According to ML-r2SCAN, Mn3NbZn4Pd24 [P4/mmm] has a bare plasma frequency ω_pl of 3.7 eV.
At the ML-r2SCAN level, VS3 [P6_3/mmc] shows a ΔH_f of -0.7 eV per atom.
At the ML-r2SCAN level, the Mg3Y/HfO2 interface (remark: a learned potential made the glass) shows a W_sep (unrelaxed) of 2.3 J/m^2.
At the ML-r2SCAN level, amorphous Si41Al31Mg22Ti6 oxide (remark: a learned potential made the glass) shows an energy of formation of -3.0 eV per atom.
At the ML-r2SCAN level, P in Ni at 550 K shows a grain boundary segregation free energy of -1.1 eV.
At the ML-r2SCAN with HSE06's shift level, P2O5–Ta2O5 glass (50 mol% P2O5, 50 mol% Ta2O5) (remark: a learned potential made the glass; this method failed a lab check) shows an estimated E_g (Tauc) of 4.8 eV.
At the ML-r2SCAN+rVV10 level, the (11-20) surface of InAlAsP [R3m] (from the bulk band edges) shows an E_vac − E_VBM of 5.3 eV.
At the ML-HSE06 level, Na2MoF6 [Fm-3m] shows an estimated energy band gap of 2.3 eV.